Machine-learning estimates, not calculations

According to ML-r²SCAN+rVV10, Pt2B(10-10)/NaBr(100) (remark: this method failed a lab check: work of separation) has an interfacial work of separation of 0.39 J/m^2.